Au2Al2Sn in I4/mmm by ML-DFT (r2SCAN) → Young's modulus E 76 GPa
Al$_4$Mo$_2$O$_9$ in C2/m by ML-r2SCAN+U → Young's modulus E 256 GPa
Sc6AlCu2 in P4/mmm by ML-r2SCAN+rVV10 → Young's modulus E 101 GPa
RuGe in P4/nmm by ML-r2SCAN+rVV10 → Young's modulus E 244 GPa
KCrCuOS$_2$ in Imma by ML-DFT (r2SCAN) → Young's modulus E 84 GPa
NiP$_2$Se$_6$ in C2 by ML-r2SCAN+rVV10 → Young's modulus E 36.9 GPa
LuTi$_7$Ge$_4$Mo$_4$ in P4/mmm by ML-DFT (r2SCAN) → Young's modulus E 169 GPa
AuCaLa2In4 in R-3m by ML-DFT (r2SCAN) → Young's modulus E 54 GPa
Ta4BaSi in P6/mmm by ML-DFT (r2SCAN) → Young's modulus E 116 GPa
Mn$_5$S$_8$ in C2/m by ML-DFT (r2SCAN) → Young's modulus E 69 GPa
Y$_2$ZrN$_2$ in Immm by ML-DFT (r2SCAN) → Young's modulus E 204 GPa
SrEr$_2$Te$_4$ in Pnma by ML-r2SCAN+rVV10 → Young's modulus E 60 GPa
La$_4$Mg$_3$Al in Cmcm by ML-DFT (r2SCAN) → Young's modulus E 55 GPa
CuMg3O6 in P1 by ML-DFT (r2SCAN) → Young's modulus E 154 GPa
Y$_3$NbB$_4$ in C2 by ML-r2SCAN+rVV10 → Young's modulus E 170 GPa
Pd$_2$SnAl in Pmma by ML-DFT (r2SCAN) → Young's modulus E 108 GPa